Approximate values from a learned model for possibly hypothetical materials.

orthorhombic Gd₃GaO₆(110) contacted by tetragonal IrO₂(110) | ML-r²SCAN+rVV10 with HSE06 band edges (remark: this method failed a lab check; 4f levels left out) | n-type Schottky barrier: 3.3 eV
Pm-3m LaCd(100) on P41212 SiO2(101) | ML-r²SCAN+rVV10 with HSE06 band edges (remark: this method failed a lab check) | n-type Schottky barrier: 1.9 eV
orthorhombic AgCd₂GaS₄(100) contacted by orthorhombic W₂C(111) | ML-r²SCAN+rVV10 with HSE06 band edges (remark: this method failed a lab check) | n-type Schottky barrier: 0.4 eV
tetragonal Cu₂HgSiTe₄(103) contacted by hexagonal Ti₃Se₄(112̄0) | ML-r²SCAN+rVV10 with HSE06 band edges (remark: this method failed a lab check) | n-type Schottky barrier: 0.3 eV